Estimates for ideal, clean interfaces

Q: What does ML-r2SCAN+rVV10 give for Ta2C(01-11) on a CaMg2Sb2(10-11) substrate (remark: this method failed a lab check: work of separation)?
A: The work of separation is 1.3 J/m^2.

Task: estimate the ML-r2SCAN+rVV10 result for TiSi(210) on a Li(110) substrate.
Answer: work of separation 1.7 J/m^2

Task: estimate the ML-r2SCAN+rVV10 result for Fm-3m LaTe(100) on P4/mmm FePt(101).
Answer: work of separation 2 J/m^2

Task: estimate the ML-r2SCAN+rVV10 result for TbHg(110) on a Ta2B(101) substrate.
Answer: work of separation 3.1 J/m^2

Task: estimate the ML-r2SCAN+rVV10 result for BiPO4(0001) on a CaIn2P2(0001) substrate.
Answer: work of separation 1.4 J/m^2